Machine-learning estimates for materials that may not exist.

* Os(0001) on a PtCoO2(11−20) (delafossite structure) substrate: ML-r²SCAN+rVV10 (remark: this method failed a lab check) work of separation 3.03 J/m²
* SnSi2O5 (space group P4/mnc): ML-r2SCAN electronic permittivity by r2SCAN 3.37